Estimates, from a fitted model

ML-estimated energy gap [eV]:
KB3P2Se7.5S2.5: 2.7
SrBaSiTe4: 1.7
CoSb0.2As0.8S: 0.47
CsLuCdSe3: 2.5
Sb2S1.4Se1.6: 1.3
CF3H3Pb: 4.9
Ba3Ho2Se16P4: 2.2
OsSi2: 0.9